AlInNa4Se6 (space group R-3c), T = 300 K by ML-r²SCAN+rVV10 => heat capacity weighted anharmonic linewidth percent of frequency 5.14
Ni2O9PSbSr3 (space group P-1), T = 300 K by ML-r²SCAN => heat capacity weighted anharmonic linewidth percent of frequency 4.29